Estimates for ideal, clean interfaces

ML-r2SCAN+rVV10 gives a rhombohedral KLaO₂(101̄4)/orthorhombic ZnGeN₂(010) junction a work of separation of 1.61 J m-2.

ML-r2SCAN+rVV10 predicts that Cr(110) on LiYF4(112) (scheelite structure) (remark: this method failed a lab check: a work of adhesion's change between two substrates) has a work of separation of 0.83 J m-2.

ML-r2SCAN+rVV10 gives a face-centered cubic Au(100)/bixbyite Lu₂O₃(110) junction (remark: this method failed a lab check: work of separation) a work of separation of 1.12 J m-2.

ML-r2SCAN+rVV10 predicts that C2/m TiO(201) on P4/mbm Mo3B2(201) has a work of separation of 2.95 J m-2.

ML-r2SCAN+rVV10 gives a hexagonal NbN(101̄0)/tetragonal TiAl₃(001) junction a work of separation of 3.14 J m-2.

ML-r2SCAN+rVV10 gives a cubic BaSnO₃(100)/tetragonal LaOF(100) junction a work of separation of 1.51 J m-2.

ML-r2SCAN+rVV10 gives a hexagonal Zr₅Al₃C(101̄0)/B1 HoS(100) junction a work of separation of 1.59 J m-2.

ML-r2SCAN+rVV10 gives a hexagonal BaAgSb(0001)/trigonal BaMg₂Sb₂(0001) junction a work of separation of 0.95 J m-2.

ML-r2SCAN+rVV10 gives the interface between Pd(001) and YPO₄(100) (remark: this method failed a lab check: a work of adhesion's change between two substrates) a work of separation of 0.92 J m-2.

ML-r2SCAN+rVV10 gives the interface between CuPd(110) and ScB₂(101̄1) (remark: this method has passed no lab check, and failed one on pairs that react) a work of separation of 3.44 J m-2.

ML-r2SCAN+rVV10 predicts that a hexagonal AlN(0001)B/hexagonal LiO(0001) junction has a work of separation of 2.65 J m-2.

ML-r2SCAN+rVV10 predicts that Fm-3m Cu(111) on I4/mmm Tb2O2Te(103) (remark: this method failed a lab check: work of separation) has a work of separation of 1.4 J m-2.

ML-r2SCAN+rVV10 gives Im-3m Cs(110) on I-42d CuAlS2(110) (remark: this method failed a lab check: work of separation) a work of separation of 0.8 J m-2.

ML-r2SCAN+rVV10 gives the interface between TiAl(101) and C-terminated WC(0001) (remark: this method has passed no lab check, and failed one on pairs that react) a work of separation of 7.76 J m-2.

ML-r2SCAN+rVV10 predicts that a hexagonal NbN(101̄0)/orthorhombic Cu₂GeTe₃(121) junction has a work of separation of 0.63 J m-2.

ML-r2SCAN+rVV10 predicts that the interface between Sc(0001) and MoC(101̄1) (remark: this method has passed no lab check, and failed one on pairs that react) has a work of separation of 3.76 J m-2.